Estimates for ideal, clean interfaces

Ta(100) [Im-3m] on top of CsPbF3(100) [Pm-3m] was studied in ML-predicted r2SCAN+rVV10 (remark: this method failed a lab check: work of separation), where its work of separation equals 1.81 J/m².
Within ML-predicted r2SCAN+rVV10, Ti3O(0001) [P-31c] on top of TaMoN(001) [P4/nmm] is found to have a work of separation of 3.39 J/m².
Within ML-predicted r2SCAN+rVV10, Co2Si(101) [Pnma] on top of AgGaTe2(101) [I-42d] (remark: this method failed a lab check: work of separation) is found to have a work of separation of 1.9 J/m².
Pd7Se4(010) [P2_12_12] on top of IrSi(011) [Pnma] was studied in ML-predicted r2SCAN+rVV10, where its work of separation equals 2.59 J/m².
Within ML-predicted r2SCAN+rVV10, Pm-3m KZnF3(100) on Fm-3m LiCl(100) is found to have a work of separation of 0.52 J/m².
LuPd(100) [Pm-3m] on top of CaMg2N2(10-11) [P-3m1] was studied in ML-predicted r2SCAN+rVV10 (remark: this method failed a lab check: work of separation), where its work of separation equals 1.71 J/m².
Zr(0001) [P6_3/mmc] on top of Ag3PS4(010) [Pmn2_1] was studied in ML-predicted r2SCAN+rVV10 (remark: this method failed a lab check: work of separation), where its work of separation equals 3.23 J/m².
Within ML-predicted r2SCAN+rVV10, BaCl2(001) [Pnma] on top of CaGa2As2(10-14) [R-3m] is found to have a work of separation of 0.53 J/m².
PdCoO2(0001) [R-3m] on top of Al(110) [Fm-3m] was studied in ML-predicted r2SCAN+rVV10, where its work of separation equals 4.94 J/m².
YB2(10-11) [P6/mmm] on top of NbTe4(100) [P4/mcc] was studied in ML-predicted r2SCAN+rVV10, where its work of separation equals 1.38 J/m².
Within ML-predicted r2SCAN+rVV10, PrH2(111) [Fm-3m] on top of Pt2B(10-10) [P6_3/mmc] is found to have a work of separation of 2.74 J/m².
Within ML-predicted r2SCAN+rVV10, YGa2(0001) [P6/mmm] on top of PbF4(001) [I4/mmm] (remark: this method failed a lab check: work of separation) is found to have a work of separation of 9.33 J/m².
Within ML-predicted r2SCAN+rVV10, TaN(10-10) [P-62m] on top of BiI3(0001) [R-3] (remark: this method failed a lab check: work of separation) is found to have a work of separation of 1.33 J/m².
Within ML-predicted r2SCAN+rVV10, YSi2(11-20) [P6/mmm] on top of MoO3(100) [Pnma] (remark: this method failed a lab check: work of separation) is found to have a work of separation of 2.42 J/m².
Within ML-predicted r2SCAN+rVV10, Ag2O(100) [Pn-3m] on top of MgSb2O6(100) [P4_2/mnm] is found to have a work of separation of 1.63 J/m².
NaInSe2(10-14) [R-3m] on top of BaTe3(001) [P-42_1m] was studied in ML-predicted r2SCAN+rVV10, where its work of separation equals 0.27 J/m².